Machine-learning estimates, not calculations

compound & system & method & binding energy for Cd_Ga(-1) + v_As(-1) → Cd_Ga–v_As(-2) [eV] \\
\hline
zinc-blende GaAs & Cd_Ga substitutional defect and the As monovacancy on neighbouring sites & ML-predicted HSE06 & 0.44 \\